A fitted model's guesses for real and hypothetical materials:

Q: What does ML-DFT (r2SCAN) give for a neutral N-site vacancy (V_{N}) in AuHf6N5Sc (space group Pm) (N-rich chemical potentials)?
A: The formation energy is 3.8 eV.

Q: What does ML-r2SCAN+rVV10 give for a neutral I-site vacancy (V_{I}) in Ag3As2Cs7I6Na2 (space group R-3m) (I-rich chemical potentials)?
A: The formation energy is 3.8 eV.

Q: What does ML-DFT (r2SCAN) give for a neutral Mn-site vacancy (V_{Mn}) in MnN5ScZr3 (space group Cm) (Mn-rich chemical potentials)?
A: The formation energy is 0.6 eV.

Task: estimate the ML-DFT (r2SCAN) result for a neutral Mg-site vacancy (V_{Mg}) in In4Mg3Si4 (space group Immm) (Mg-rich chemical potentials).
Answer: formation energy 0.5 eV

Task: estimate the ML-DFT (r2SCAN) result for a neutral Ti-site vacancy (V_{Ti}) in CaO3Ti (space group Cmcm) (Ti-rich chemical potentials).
Answer: formation energy 14.4 eV

Task: estimate the ML-DFT (r2SCAN) result for a neutral O-site vacancy (V_{O}) in AgO3Ta (space group P21/c) (O-rich chemical potentials).
Answer: formation energy 4.4 eV

Task: estimate the ML-DFT (r2SCAN) result for a neutral O-site vacancy (V_{O}) in NiO2Sr (space group P3121) (O-rich chemical potentials).
Answer: formation energy 4.1 eV

Task: estimate the ML-DFT (PBEsol) result for a neutral O-site vacancy (V_{O}) in Mg3O28Sb6TeTi4 (space group P-1) (O-rich chemical potentials).
Answer: formation energy 2.6 eV